## Pm-3m LaAlO3(110) on Fd-3m C(110)
ML-r2SCAN+rVV10 results
interface dipole Δ: -1.71 eV

## Pnma IrGe(001) on I4/mmm Sr4P2O(001)
ML-r2SCAN+rVV10 results
interface dipole Δ: 2.25 eV